Machine-learning estimates, not calculations

compound	symmetry	case	functional	result
α-quartz SiO2	P3221	Cu on Si's site next to Zn on Si's site	ML-HSE06	binding energy associated with Cu_Si(-1) + Zn_Si(-1) → Cu_Si–Zn_Si(-2) 0.54 eV
2H-AlN	-	nearest-neighbour configuration of N on the Al sublattice and Cl at an interstitial site	ML-predicted HSE06	pair binding energy at total charge +2 1.22 eV